None of the values below was calculated or measured; each is a machine-learned estimate of what the named method would yield. Some random noise has been added.

In the ML-predicted r²SCAN+rVV10 description of an interface holding 3.3e14 atoms/cm² of sulfur between Pd (111) and Zr-terminated ZrB2 (0001) (remark: this method has passed no lab check, and failed one on pairs that react), the relaxed work of separation is 3.27 J/m^2.
Evaluating the work of separation for an interface holding 1.3e15 magnesium atoms per square centimetre between Na (110) and TiO2-terminated SrTiO3 (001) (remark: this method failed a lab check: a work of adhesion's change between two substrates) with ML-predicted r²SCAN+rVV10 gives 0.84 J/m^2.
With exchange and correlation described by ML-predicted DFT-r2SCAN, the relaxed film-substrate work of separation for Cu (111) on LaScO3 (100) with nitrogen at an areal density of 8.0 nm^-2 between them (remark: not checked against measurements) is 0.1 J/m^2.
Property: pairing energy for neutral pair from neutral constituents (energy released on pairing); system: the Hf(Si)-N(Si) associate in diamond cubic Si; ML-predicted DFT-HSE06 value: 2.1 eV.
Method: ML-predicted r²SCAN+rVV10; property: relaxed separation work (lower of the values for leaving the impurity on the film or on the substrate); structure: the Pt (001)/RuO2 (101) interface after the addition of sulfur at an areal density of 8.2 nm^-2 (remark: this method has passed no lab check, and failed one on pairs that react); value: 0.5 J/m^2.
With the ML-predicted DFT-r2SCAN functional, the segregation energy (minimum dopant energy over interface sites minus its energy within the semiconductor) for the nickel interstitial at the junction of RhGa and Si (001) (remark: an idealized interface) works out to -1.3 eV.
The ML-predicted r²SCAN+rVV10 functional places the work of adhesion (energy per area to part the interface into relaxed surfaces, leaving the impurity where the energy is lower) for W2C (111) covered first with 4.8 atoms/nm² of boron and then with Tl (0001) (remark: this method has passed no lab check, and failed one on pairs that react) at about 1.7 J/m^2.
For the segregation energy (minimum dopant energy over interface sites minus its energy within the semiconductor) of substitutional tin on the Si site at the Ti5Si3/SiGe (001) interface (remark: an idealized interface), ML-predicted DFT-r2SCAN yields about -0.3 eV.
